Machine-learning estimates, not calculations

compound; symmetry; system; theory; remark; result
hexagonal La2O3; -; 1NN complex of C at a site normally held by O with C substituting for La; surrogate HSE06; shallow levels aren't counted; thermodynamic charge transition level (-1/-3) from the valence band 4.21 eV
β-Ga2O3; -; complex of H at an interstitial site and one Y atom in place of a host Ga atom at nearest-neighbour separation; ML-estimated HSE06; -; energy lowering upon pairing, Y_Ga(0) + H_i(+1) → Y_Ga–H_i(+1) 0.13 eV
cubic Y2O3; Ia-3; Ge on Y's site next to Zn on Y's site; estimated HSE06; shallow levels aren't counted; transition level above valence band (-2/-3) 5.34 eV
GaAs; -; O_int [-2], zinc-blende; ML-HSE06; -; rate-limiting migration barrier 1.74 eV
rhombohedral LaAlO3; -; Nb_La-W_Al complex; ML-predicted HSE06; shallow levels aren't counted; -1/-2 ionization level above the VBM 5.04 eV
hexagonal GeO2; -; Li occupying one Ge site paired with a single Cl interstitial at nearest-neighbour distance; ML-HSE06; shallow levels aren't counted; ε(+1/0) referenced to the valence band edge 1.24 eV
Al2O3; R-3c; S atom at an interstitial site in the 0 charge state, corundum; ML-predicted r2SCAN; -; hopping barrier for long-range diffusion 1.46 eV
rhombohedral YOF; -; -1 state of diffusing Br interstitials; surrogate r2SCAN; -; diffusion barrier 1.26 eV